Surrogate-model predictions

With surrogate r²SCAN+rVV10, we obtain for F-43m GaSb(100) on Pnnm PtO2(110) a work of separation of 2.1 J/m².

Calculations on Pm-3m NbIr3(111) on Pnma Co2Si(001) with surrogate r²SCAN+rVV10 yield a work of separation of 4.7 J/m².

With surrogate r²SCAN+rVV10, we obtain for Cmcm VB(010) on Pm-3m CsBr(110) (remark: this method failed a lab check: work of separation) a work of separation of 0.6 J/m².

With surrogate r²SCAN+rVV10, we obtain for a WC-type ZrTe(10-10)/monoclinic Pt5Se4(001) stack a work of separation of 0.7 J/m².

With surrogate r²SCAN+rVV10, we obtain for an orthorhombic BaAg2(011)/orthorhombic Ni2Ge(001) stack a work of separation of 2.1 J/m².

With surrogate r²SCAN+rVV10, we obtain for an orthorhombic LiB3O5(100)/cubic RbCl(110) stack a work of separation of 0.5 J/m².

With surrogate r²SCAN+rVV10, we obtain for a trigonal Nd2O2S(0001)/rhombohedral Ge4As2Te7(0001) stack a work of separation of 0.5 J/m².

Calculations on an orthorhombic CoGe2(110)/fcc Ag(111) stack with surrogate r²SCAN+rVV10 yield a work of separation of 2 J/m².

Calculations on a cubic TmAu(110)/cubic YIr2(110) stack with surrogate r²SCAN+rVV10 yield a work of separation of 3.4 J/m².

With surrogate r²SCAN+rVV10, we obtain for a tetragonal NbPd3(101)/orthorhombic Sr2SnS4(100) stack (remark: this method failed a lab check: work of separation) a work of separation of 1.6 J/m².

With surrogate r²SCAN+rVV10, we obtain for Cmcm ZrGe2(021) on F-43m CdS(110) (remark: this method failed a lab check: work of separation) a work of separation of 0.7 J/m².

Calculations on a C15 PrMg2(100)/β-WP2(010) stack with surrogate r²SCAN+rVV10 yield a work of separation of 2.7 J/m².

With surrogate r²SCAN+rVV10, we obtain for I4/mmm TiAl3(001) on Fm-3m LaBi(100) a work of separation of 1.6 J/m².

With surrogate r²SCAN+rVV10, we obtain for a cubic BaMoO3(100)/ZrSi2-type HfGe2(010) stack a work of separation of 2.9 J/m².

Calculations on R-3c GaF3(10-14) on C2/m BiSe2(100) with surrogate r²SCAN+rVV10 yield a work of separation of 0.7 J/m².

Calculations on an orthorhombic CoGe2(110)/cubic CuI(110) stack with surrogate r²SCAN+rVV10 (remark: this method failed a lab check: work of separation) yield a work of separation of 1.2 J/m².